ML estimates

When ZnGa2O4 (Fd-3m) (temperature: 300) is calculated with ML-DFT (r2SCAN), the mean lattice thermal conductivity with one isotope of each element at 300 K by the Boltzmann equation in r2SCAN is 24.0 W/(m K).
When the hexagonal LaGa<sub>2</sub>(0001)/cubic PbSe(100) interface is calculated with ML-r²SCAN+rVV10 with HSE06 band edges (remark: this method failed a lab check), the electron barrier is -0.27 eV.
We ran ML-DFT (r2SCAN) on orthorhombic Ca<sub>2</sub>SiS<sub>4</sub> (#70) and found that its electronic permittivity by r2SCAN is 4.42.
We ran ML-r²SCAN+rVV10 on a-Si<sub>0.67</sub>Al<sub>0.18</sub>Ti<sub>0.08</sub>B<sub>0.07</sub>O<sub>1.875</sub> (remark: a learned potential made the glass) and found that its Young's modulus is 67 GPa.
When In2Ag2Sb3Au3Se3S2 (C2/c) (temperature: 300) is calculated with ML-r²SCAN+rVV10, the mean lattice thermal conductivity with one isotope of each element at 300 K by the Boltzmann equation in r2SCAN is 0.52 W/(m K).
We ran ML-DFT (r2SCAN) on tetragonal S<sub>4</sub>N<sub>4</sub> (#121) and found that its mean electron effective mass is 1.95 electron masses.
When a Ni<sub>i</sub> center in monoclinic AlLu<sub>3</sub>CaSiO<sub>9</sub> (#14) is calculated with an ML model of the study of a defect (r²SCAN, against HSE06's band edges) (remark: further charges may be stable), the defect's formation energy in mid-gap, under the growth that favours it is 2.93 eV.
When a V<sub>Se</sub> center in monoclinic La<sub>5</sub>SeS<sub>3</sub>NO<sub>2</sub> (#12) (in the growth that favours it most) is calculated with ML-r²SCAN with HSE06 band edges (remark: further charges may be stable), the formation energy with Fermi level in mid gap is -0.13 eV.
We ran ML-DFT (r2SCAN) on a V<sub>C</sub> (q = 0) center in hexagonal Zr<sub>6</sub>OC<sub>5</sub> (#193) (C-rich) and found that its formation energy is 1.65 eV.
We ran ML-DFT (r2SCAN) on tetragonal Ni<sub>9</sub>Ga<sub>2</sub>InLa (#123) and found that its resistivity at 300 K is 27.9 μΩ cm.
We ran ML-DFT (r2SCAN) on orthorhombic Ga<sub>5</sub>Ir<sub>6</sub>Zr (#65) and found that its predicted band gap is 0.00 eV.
When monoclinic Gd<sub>2</sub>LaK<sub>3</sub>Ge<sub>3</sub>Se<sub>12</sub> (#6) is calculated with ML-r²SCAN+rVV10 and HSE06, the static dielectric constant is 10.8.
We ran ML-DFT (r2SCAN) on an isolated V solute atom in face-centered cubic Rh and found that its heat of solution from its element is -1.73 eV.
When amorphous Ge41Ga8Si11S40 is calculated with an ML model of a learned potential, the density is 3.44 g/cm³.
We ran ML-DFT (r2SCAN) on B<sub>18</sub>Co<sub>62</sub>Zr<sub>20</sub> amorphous alloy (remark: a learned potential made the glass) and found that its formation energy is -0.12 eV/atom.
When monoclinic MnZn<sub>5</sub>O<sub>6</sub> (#12) is calculated with ML-hybrid DFT (HSE06), the electronic permittivity is 4.30.